Estimates, from a fitted model

# ML-estimated lattice thermal conductivity [W/(m K)]; ML-estimated volume per atom [Å³]; ML-estimated hardness [gigapascals]
Na3CaCd2Sb3: 0.69 28 1.87
Ba0.6Sr2.4GaSb3: 0.81 34 2.32
Al2SbP: 19.7 24 5.7
SrS0.3Se0.7: 7.6 29 1.96
Ag0.8InZn0.2Se2: 0.72 26 1.60
La0.89Fe2.4In1.6Sb12.02: 1.16 25 3.08
Sr3Sn0.8Bi2.2Se8: 0.55 29 1.26
Rh17Se15: 4.93 16.8 4.12
CrInAu: 2.37 19.0 2.41
Nb0.85Co0.75Ni0.25Sb: 3.56 17.7 6.9
OsCu3: 5.3 12.5 3.77
LaCdAs2: 1.96 25 2.63
FFe3: 8.5 11.7 4.26
Mn2BeAs2: 7.1 17.1 4.25
Co2Ge2MoSc: 7.1 14.4 9.0
PrHSe4: 1.48 23 1.96
CoGeSe: 8.4 15.8 7.3
GeSb4O7: 1.87 15.9 4.38
Cu3AsSe3.92S0.08: 2.55 21 2.15
Ba0.7La0.3Fe1.8As2: 3.07 20 4.22
SiBiPd3: 1.50 16.9 3.43
Rb2AsS3: 0.68 31 0.78
FeAgAs: 1.98 15.9 1.99
Ba0.5Zn0.5S: 1.43 24 2.52
Gd2Mg3Si2Bi8: 1.46 29 1.88
CuCrTe2 (I-42d): 1.68 24 2.35
ErMg2Bi2: 3.57 29 2.23
BeAg2GeSe4: 0.63 23 2.66
CrAs0.7Sb0.3 (P63/mmc, no. 194): 7.5 16.8 6.2
YbBe2Sb2 (P-3m1, no. 164): 6.6 21 4.67
AlTeRu2: 6.0 15.6 6.4
SrAg4P2 (P42/mnm): 0.96 19.6 2.29